Estimates from a network trained on simulations for known or invented materials (not simulated directly)

ML-r2SCAN+rVV10 shifted to the HSE06 gap run on CsNa4CuSb2 (space group R-3m, no. 166) finished: zero-frequency electronic refractive index = 2.79
ML-r2SCAN+rVV10 shifted to the HSE06 gap run on CsGaSe2 (space group C2/c, no. 15) finished: zero-frequency electronic refractive index = 2.13
ML-r2SCAN+rVV10 shifted to the HSE06 gap run on Li7AlCr7WO33 (space group C2/m) finished: zero-frequency electronic refractive index = 2.03
ML-r2SCAN+rVV10 shifted to the HSE06 gap run on C10H12As4O5S2Zn (space group C2/c) finished: zero-frequency electronic refractive index = 1.95
ML-r2SCAN shifted to the HSE06 gap run on Cu2MnTe2 (space group F-43m) finished: zero-frequency electronic refractive index = 3.36
ML-r2SCAN+U shifted to the HSE06 gap run on Ba4Nd4Cu4MnTi3O22 (space group P4mm, no. 99) finished: zero-frequency electronic refractive index = 2.28
ML-r2SCAN shifted to the HSE06 gap run on BaZnAs2O5 (space group Cmcm, no. 63) finished: zero-frequency electronic refractive index = 1.84
ML-r2SCAN shifted to the HSE06 gap run on Zr2CoIrTl2 (space group Pm, no. 6) finished: zero-frequency electronic refractive index = 4.46
ML-r2SCAN shifted to the HSE06 gap run on Nb2Ir2GaSb (space group I-42d, no. 122) finished: zero-frequency electronic refractive index = 4.29
ML-r2SCAN shifted to the HSE06 gap run on K2SrTa6Au2Cl20 (space group C2/c, no. 15) finished: zero-frequency electronic refractive index = 2.19
ML-r2SCAN shifted to the HSE06 gap run on RbTcH8 (space group P4/nmm, no. 129) finished: zero-frequency electronic refractive index = 1.83
ML-r2SCAN+rVV10 shifted to the HSE06 gap run on Na(XeF2)3(AsF6) (space group P21) finished: zero-frequency electronic refractive index = 1.564
ML-r2SCAN shifted to the HSE06 gap run on Sr2CdSnHgSe5S (space group P-1) finished: zero-frequency electronic refractive index = 2.56
ML-r2SCAN shifted to the HSE06 gap run on Sr3CuSiGe2O12 (space group Cm) finished: zero-frequency electronic refractive index = 1.90
ML-r2SCAN+rVV10 shifted to the HSE06 gap run on ZrSnS3 (space group R-3) finished: zero-frequency electronic refractive index = 3.13
ML-r2SCAN+rVV10 shifted to the HSE06 gap run on YMnZr5Mo11O48 (space group Cm) finished: zero-frequency electronic refractive index = 1.97